Output of a DFT surrogate for materials that may not exist

[ML-r²SCAN+rVV10, from the Fermi surface] AgAlSn [I4mm]: mean plasma frequency = 8.1 eV
[ML-HSE06+SOC] interface of GaAsP (P content 18.75%) with ZnSe, (110) orientation, at the in-plane lattice constant of GaP (remark: this method failed a lab check): hole barrier from the first layer into the second = 0.9 eV
[ML-r²SCAN with HSE06 band edges] LaB6 on top of α-Ga2O3 (0001) (remark: this method failed a lab check): electron barrier = 0.3 eV
[ML-r²SCAN] Bi3MnS6(101) [P21/m]: adsorption energy of F by r2SCAN = 0.3 eV
[ML-r²SCAN] BeMnGa4Se8 [P-4]: shear modulus = 27 GPa
[ML-r²SCAN+rVV10 with HSE06 band edges] cubic TiIr3 (111) deposited on cubic GaP (111)B (remark: this method failed a lab check): electron barrier = 1.3 eV
[ML-r²SCAN+rVV10] I4/mcm Mo5Si3(100) on P-4m2 Ga2AsP(100) [zincblende (110)] (remark: this method failed a lab check): work of separation = 2.4 J/m²
[ML-r²SCAN+U] Rb2Mn(VO4)2·2H2O(103) [P-1], from the bulk band edges: ionization potential = 5.5 eV
[ML-r²SCAN] Rb3Ac2YInPO10 [Cmm2]: energy of formation = -2.7 eV per atom
[ML-r²SCAN+rVV10] monolayer SnSe on VTe2: unrelaxed work of separation = 0.4 J/m²
[ML-r²SCAN] V12Zn3Si [Pmmm], Zn–V exchange defect, charge: 0: energy to exchange two nearby atoms = 0.0 eV
[ML-HSE06] TbTaO4 [C2/c], W on Ta's site (remark: further charges may be stable; 4f levels left out): transition level above valence band (0/-1) = 4.6 eV